ML estimates for materials that may not exist (not first-principles results)

| Crystal | Method | Remark | Φ_Bn [eV] |
|---|---|---|---|
| P63/mmc V2AlC(10-10) on Fm-3m CeO2(110) | ML-r²SCAN+rVV10 with HSE06 band edges | this method failed a lab check | 0.72 |